Surrogate-model predictions

compound; method; remark; work of separation [J/m²]
hexagonal TaS2(0001) with a hexagonal Hf3Al3C5(0001) overlayer; ML-predicted r2SCAN+rVV10; -; 3.17
half-Heusler ThNiSn(110) with an orthorhombic AlTaO4(010) overlayer; ML-predicted r2SCAN+rVV10; -; 1.32
orthorhombic PdGe(101) with a hexagonal PdTe(10-10) overlayer; ML-predicted r2SCAN+rVV10; -; 1.53
Zr(0001)/CaWO4(112); ML-predicted r2SCAN+rVV10; this method failed a lab check: a work of adhesion's change between two substrates; 2.06